Crystal, Symmetry, Theory, Remark, Result
Zn₃In₂Si₆Bi₁₂, "R3̄m, rhombohedral", ML-r²SCAN+rVV10, -, specific isochoric heat capacity c_v at T = 298 K 0.176 J/g·K
amorphous Nb73Si27 oxide, -, ML-r²SCAN+rVV10, a learned potential made the glass, average coordination number of the cations 5.03